compound  space group  functional  ωp [eV]
scandium cobalt arsenide ScCo2As2  P4/nmm  ML-r2SCAN  3.62
La2CuAgAs2O2  P-4m2  ML-r2SCAN  3.23